Estimated by a model fitted to DFT

1. NiSb(0001)/GaP(111)B junction: ML-predicted r2SCAN+rVV10 (remark: this method failed a lab check: work of separation) work of separation 3.1 J/m^2
2. Co₂FeSi(111)/PbTe(100) junction: ML-predicted r2SCAN+rVV10 (remark: this method failed a lab check: work of separation) work of separation 2.1 J/m^2
3. Ni₂Si(001)/TlI(010) junction: ML-predicted r2SCAN+rVV10 (remark: this method failed a lab check: work of separation) work of separation 0.9 J/m^2
4. orthorhombic SrZrO₃(001)/PbF₂(110) junction: ML-predicted r2SCAN+rVV10 work of separation 1.2 J/m^2